ML-DFT-r2SCAN predicts that Ta in dilute solid solution in tetragonal Sn (No. 141) has a dissolution energy from the elemental solute of 2.21 eV. ML-DFT-r2SCAN gives orthorhombic La4CuBi4Pd3F4 (No. 65) a shear modulus of 27.0 GPa. ML-DFT-HSE06 gives orthorhombic ZnSeO4 (No. 33) an estimated band-gap energy of 4.85 eV. ML-DFT-r2SCAN gives a-Mg0.77Zr0.23Ox (remark: a learned potential made the glass) a total dielectric constant (electronic + ionic) of 14.0. ML-DFT-HSE06 gives titanium at the aluminum position in triclinic Al2Si4O11 (No. 2) (remark: further charges may be stable) an ε(+1/0) − E_v of 2.90 eV. ML-r2SCAN+rVV10 predicts that monoclinic Ba(TeH3)2(FH4)2 (No. 15) (remark: without LO-TO splitting) has a maximum zone-center phonon frequency (no LO-TO splitting) of 3228 1/cm. ML-DFT-HSE06 predicts that Cr4SnGeO8 (P-1) has an enthalpy of formation of -1.87 eV/atom. ML-r2SCAN+U and PBEsol+U gives orthorhombic Bi2Rh4O9 (No. 55) a total (electronic + ionic) dielectric constant of 17.6. ML-r2SCAN with HSE06 band edges predicts that the Y2Au/SiGe (110) metal-semiconductor junction (remark: this method failed a lab check) has a Schottky barrier Φ_n of 0.55 eV. ML-DFT-r2SCAN gives monoclinic K4Sn2Se4S (No. 9) a total (electronic + ionic) dielectric constant of 8.5. ML-DFT-r2SCAN gives tetragonal MnPd5Au2(110) (No. 139) a H adsorption energy (r2SCAN) of -0.50 eV. ML-r2SCAN+U gives orthorhombic RaCr2VO6 (No. 63) an enthalpy of formation of -2.62 eV/atom. ML-r2SCAN+rVV10 with HSE06 band edges predicts that cubic C (111) with a tetragonal LaOBr (001) overlayer has a valence band step from C to LaOBr of -0.71 eV. ML-DFT-r2SCAN predicts that tetragonal DyCu4Al8 (No. 139) has an incompressibility of 115 GPa. ML-DFT-r2SCAN predicts that Al in dilute solid solution in hexagonal Zr (No. 194) has a dissolution energy from the elemental solute of -0.83 eV. ML-r2SCAN with HSE06 band edges predicts that aluminum at the silicon position in trigonal Si3N4 (No. 159) (remark: further charges may be stable) has an ε(0/−1) − E_v of 1.00 eV. ML-DFT-r2SCAN gives a-Ni0.41Te0.34La0.25 (remark: a learned potential made the glass) a formation energy of -0.71 eV/atom. ML-DFT-r2SCAN predicts that triclinic Ba4ZrSb4 (No. 2) has an incompressibility of 27.5 GPa. ML-r2SCAN with HSE06 band edges gives the LaPt2/diamond (111) metal-semiconductor junction (remark: this method failed a lab check) a Schottky barrier Φ_n of 4.03 eV. ML-HSE06 + SOC predicts that AlSb/In0.8125Al0.1875As on InAs(001) (remark: this method failed a lab check) has a valence band step from In0.8125Al0.1875As to AlSb of 0.29 eV. ML-r2SCAN+rVV10 gives a-Si0.62C0.21N0.1Ti0.07 (density 2.429 g/cm³) (remark: a learned potential made the glass) a formation energy of -0.03 eV/atom. ML-r2SCAN+rVV10 with HSE06 band edges predicts that the interface between Al (111) and Nb2O5 (100) has a Schottky barrier Φ_n of 0.34 eV. ML-DFT-r2SCAN gives PtCu3Au2 (Fmm2) an estimated band-gap energy of 0.00 eV. ML-r2SCAN with HSE06 band edges predicts that Cl on O's site in CaNbIn3O5 (P3121) (remark: further charges may be stable) has an ε(0/−1) − E_v of 0.91 eV. ML-r2SCAN with HSE06 band edges gives an oxygen-site vacancy in triclinic C8H12O5 (No. 2) (optimal growth conditions for forming the defect) (remark: further charges may be stable) a formation energy with the Fermi level at midgap of 0.92 eV. ML-HSE06 + SOC gives In0.75Al0.25As0.8125P0.1875/In0.625Al0.375As0.4375P0.5625 on a (110) GaSb substrate (remark: this method failed a lab check) a conduction band step from In0.75Al0.25As0.8125P0.1875 to In0.625Al0.375As0.4375P0.5625 of 0.19 eV. ML-HSE06 + SOC predicts that GaAs0.125Sb0.875/GaSb on Al0.8125Ga0.1875Sb(001) (remark: this method failed a lab check) has a conduction band step from GaAs0.125Sb0.875 to GaSb of 0.18 eV. ML-r2SCAN+rVV10 gives tetragonal Fe7Mg (No. 139) an estimated band-gap energy of 0.00 eV. ML-r2SCAN+rVV10 gives orthorhombic Rb3DyTl2Ga4Cl13 (No. 43) an electron effective mass m* of 2.60 m_0. ML-r2SCAN+rVV10 with HSE06 band edges predicts that P-62m Pd2Si(10-10) on Pnnm PtO2(010) (remark: this method failed a lab check) has a Schottky barrier Φ_n of 0.89 eV. ML-DFT-HSE06 predicts that an arsenic-site vacancy in monoclinic Ca3Ga2As4 (No. 15) (remark: further charges may be stable) has an ε(+1/0) − E_v of 0.47 eV. ML-r2SCAN+rVV10 gives orthorhombic Zn3InAsTe3 (No. 25) an electron effective mass m* of 0.101 m_0.